# Surrogate-model predictions for real and hypothetical materials (not first-principles results)

With ML-DFT-r2SCAN, we obtain for the (11-1) facet of CdY<sub>2</sub>F<sub>8</sub> [P2<sub>1</sub>/c, monoclinic] (from the bulk band edges) an ionisation energy of 9.01 eV.